Q: What does ML-r²SCAN give for CsAg5Te4 (#13)?
A: The Debye temperature (Θ_D) is 136 K.

Q: What does ML-r²SCAN give for Rh2Al9 (#63)?
A: The energy of the lowest plasmon mode is 17.9 eV.

Q: What does ML-r²SCAN give for HfGeAs2Te2 (#44)?
A: The volume-normalized absorption cross section of a small nanosphere in water (700–1350 nm) is 4.21 μm²/μm³.

Task: estimate the ML-r²SCAN result for LaGeSb (P4/nmm).
Answer: imaginary part of the interband dielectric function at 1 eV 17.2

Q: What does ML-r2SCAN+rVV10 give for R-3m PdCoO2(0001) with an I4/mmm In(110) overlayer?
A: The contact potential difference Φ(In) − Φ(PdCoO2) is -0.52 eV.

Q: What does ML-r2SCAN+rVV10 with HSE06 band edges give for Fm-3m Au(111) on P4/nmm LiOH(001) (remark: this method failed a lab check)?
A: The p-type Schottky barrier is 1.86 eV.

Q: What does ML-r2SCAN with HSE06 band edges give for N on P's site in Ca5P8 (C2/m) (in the growth that favours it most) (remark: further charges may be stable)?
A: The formation energy (charge -1, Fermi level at VBM) is 3.28 eV.

Task: estimate the ML-r²SCAN result for BaZr7CoAg (#225).
Answer: imaginary part of the interband dielectric function at 0.5 eV 86

Task: estimate the ML-r²SCAN result for a neutral vacant Pd site in Zr4CoPdP2 (#6) (palladium-rich environment).
Answer: E_f (unrelaxed) 2.35 eV

Task: estimate the ML-r²SCAN result for RhNi3As4 (Pmma).
Answer: cohesive energy E_c 4.19 eV atom⁻¹

Q: What does ML-r2SCAN+rVV10 give for Rb2CaCdP2 (Ibam)?
A: The zero-point energy (ZPE) is 25.8 meV/atom.

Task: estimate the ML-r²SCAN result for Pd5Hf2 (#62).
Answer: total density of states (TDOS) at E_F 0.245 per eV per atom